Machine-learning estimates, not calculations

Formula	Symmetry	System	Theory	Remark	Result
monoclinic hafnia	P2₁/c	v_{Hf}–Lu_{Hf} center	ML-HSE06	-	E_bind (energy released on pairing) for Lu_{Hf}⁻ + v_{Hf}⁰ -> (Lu_{Hf}–v_{Hf})⁻ 0.25 eV
3C-silicon carbide	F-43m	Ge_{Si}–B_{C} center	ML-HSE06	-	E_bind (energy released on pairing) for B_{C}⁻ + Ge_{Si}⁰ -> (B_{C}–Ge_{Si})⁻ 0.1 eV
sapphire (aluminum oxide)	-	Nᵢ–As_{O} center	ML-estimated HSE06	shallow levels aren't counted	E_CBM - E(0/2-) 3.57 eV